Q: What does ML-r²SCAN+rVV10 give for Ba2SrBi2 (space group P4/mbm)?
A: The minimum plasma frequency is 0.4 eV.

Task: estimate the ML-r2SCAN result for TiMoB (space group Cmcm).
Answer: minimum plasma frequency 3.5 eV